# A fitted model's guesses

| compound | space group | theory | result |
|---|---|---|---|
| LaTa7Nb2Os2Pd | P-3m1 | ML-DFT (r2SCAN) | Drude plasma frequency 3.41 eV |
| rhombohedral Fe$_2$Ni$_2$PtRh | R$\bar{3}$m, #166 | ML-DFT (r2SCAN) | Drude plasma frequency 5.29 eV |
| Y4Se3S | R-3m | ML-DFT (r2SCAN) | Drude plasma frequency 4.63 eV |
| orthorhombic Ti$_2$V$_3$SiP$_2$C$_2$ | Immm, #71 | ML-r²SCAN, from the Fermi surface | average Drude plasma frequency 2.95 eV |
| triclinic Sc$_5$PS$_4$ | P1, #1 | ML-DFT (r2SCAN) | Drude plasma frequency 4.40 eV |
| orthorhombic Ca$_2$La$_2$Mg$_7$Cu$_{16}$Rh | Amm2, #38 | ML-DFT (r2SCAN) | Drude plasma frequency 3.52 eV |
| orthorhombic Ti$_3$Fe$_2$Ir$_3$ | Immm, #71 | ML-DFT (r2SCAN) | Drude plasma frequency 3.62 eV |
| monoclinic Au$_2$Zn$_8$In | C2/m, #12 | ML-DFT (r2SCAN) | Drude plasma frequency 6.83 eV |
| trigonal Na$_7$YFe$_3$N$_8$ | P31m, #157 | ML-DFT (r2SCAN) | Drude plasma frequency 0.84 eV |
| Ca2SnBiN | P4/mmm | ML-DFT (r2SCAN) | Drude plasma frequency 3.99 eV |
| orthorhombic ZrFe$_4$As$_2$ | Pnnm, #58 | ML-DFT (r2SCAN) | Drude plasma frequency 2.42 eV |
| FePd3Zn2 | P4/mmm | ML-DFT (r2SCAN) | Drude plasma frequency 5.49 eV |